Values estimated by a neural network.

Q: What does ML-r2SCAN meta-GGA give for Ca<sub>5</sub>Ru<sub>4</sub> (space group #12)?
A: The absorption of a small sphere in water (700 to 1350 nm) is 5.63 μm²/μm³.

Task: estimate the ML-r2SCAN meta-GGA result for La<sub>2</sub>TePt<sub>3</sub>Ge<sub>4</sub> (space group #12).
Answer: absorption of a small sphere in water (700 to 1350 nm) 6.03 μm²/μm³

Q: What does ML-r2SCAN meta-GGA give for Y<sub>3</sub>Sc<sub>2</sub>Zn<sub>3</sub> (space group #71)?
A: The absorption of a small sphere in water (700 to 1350 nm) is 6.69 μm²/μm³.

Task: estimate the ML-r2SCAN meta-GGA result for Sc<sub>7</sub>Ga (space group #225).
Answer: absorption of a small sphere in water (700 to 1350 nm) 5.20 μm²/μm³

Task: estimate the ML-r2SCAN meta-GGA result for BaGe<sub>8</sub>Au<sub>6</sub> (space group #148).
Answer: absorption of a small sphere in water (700 to 1350 nm) 3.50 μm²/μm³

Q: What does ML-r2SCAN meta-GGA give for ordered Ta<sub>0.5</sub>Nb<sub>0.5</sub>Zn (space group #4)?
A: The absorption of a small sphere in water (700 to 1350 nm) is 4.79 μm²/μm³.

Q: What does ML-r2SCAN meta-GGA give for Y<sub>3</sub>Sc<sub>3</sub>Ta<sub>3</sub>Co<sub>6</sub>Ge<sub>7</sub> (space group #164)?
A: The absorption of a small sphere in water (700 to 1350 nm) is 4.44 μm²/μm³.

Task: estimate the ML-r2SCAN meta-GGA result for Ba<sub>3</sub>Mg<sub>3</sub>Al<sub>8</sub> (space group #71).
Answer: absorption of a small sphere in water (700 to 1350 nm) 4.15 μm²/μm³

Q: What does ML-r2SCAN meta-GGA give for AgBi<sub>9</sub>Pd<sub>2</sub>Pt<sub>4</sub>Rh<sub>2</sub> (space group #65)?
A: The absorption of a small sphere in water (700 to 1350 nm) is 4.25 μm²/μm³.

Q: What does ML-r2SCAN meta-GGA give for Zr<sub>2</sub>Cu<sub>2</sub>Au<sub>15</sub> (space group #166)?
A: The absorption of a small sphere in water (700 to 1350 nm) is 4.37 μm²/μm³.

Task: estimate the ML-r2SCAN meta-GGA result for HfTiN (space group #156).
Answer: absorption of a small sphere in water (700 to 1350 nm) 6.27 μm²/μm³

Q: What does ML-r2SCAN meta-GGA give for Ta<sub>5</sub>ScPb<sub>3</sub> (space group #193)?
A: The absorption of a small sphere in water (700 to 1350 nm) is 4.45 μm²/μm³.

Task: estimate the ML-r2SCAN meta-GGA result for Mg4IrGe (space group C2/c).
Answer: absorption of a small sphere in water (700 to 1350 nm) 5.38 μm²/μm³

Task: estimate the ML-r2SCAN meta-GGA result for MgAg<sub>2</sub>Ge<sub>6</sub>IrAu<sub>4</sub> (space group #6).
Answer: absorption of a small sphere in water (700 to 1350 nm) 4.09 μm²/μm³

Task: estimate the ML-r2SCAN meta-GGA result for ScSnO (space group #139).
Answer: absorption of a small sphere in water (700 to 1350 nm) 3.71 μm²/μm³

Q: What does ML-r2SCAN meta-GGA give for Sc<sub>3</sub>Mg<sub>2</sub>NiIr<sub>2</sub>Zn (space group #38)?
A: The absorption of a small sphere in water (700 to 1350 nm) is 4.65 μm²/μm³.

Q: What does ML-r2SCAN meta-GGA give for Sc<sub>2</sub>Pd<sub>2</sub>Ag (space group #15)?
A: The absorption of a small sphere in water (700 to 1350 nm) is 6.52 μm²/μm³.

Q: What does ML-r2SCAN meta-GGA give for Zr<sub>15</sub>Te<sub>22</sub> (space group #12)?
A: The absorption of a small sphere in water (700 to 1350 nm) is 8.37 μm²/μm³.

Task: estimate the ML-r2SCAN meta-GGA result for La<sub>2</sub>Ir<sub>9</sub>Ga<sub>16</sub> (space group #221).
Answer: absorption of a small sphere in water (700 to 1350 nm) 6.04 μm²/μm³

Q: What does ML-r2SCAN meta-GGA give for Am14VIrO28 (space group I4mm)?
A: The absorption of a small sphere in water (700 to 1350 nm) is 7.83 μm²/μm³.

Q: What does ML-r2SCAN meta-GGA give for ScRhAl<sub>2</sub> (space group #123)?
A: The absorption of a small sphere in water (700 to 1350 nm) is 6.30 μm²/μm³.

Task: estimate the ML-r2SCAN meta-GGA result for ordered Sc<sub>2</sub>Ga<sub>2.5</sub>Al<sub>0.5</sub> (space group #83).
Answer: absorption of a small sphere in water (700 to 1350 nm) 5.44 μm²/μm³

Task: estimate the ML-r2SCAN meta-GGA result for SrCo<sub>3</sub>Ge<sub>2</sub> (space group #191).
Answer: absorption of a small sphere in water (700 to 1350 nm) 5.62 μm²/μm³

Q: What does ML-r2SCAN meta-GGA give for CoRh<sub>2</sub>Pd<sub>2</sub> (space group #164)?
A: The absorption of a small sphere in water (700 to 1350 nm) is 2.23 μm²/μm³.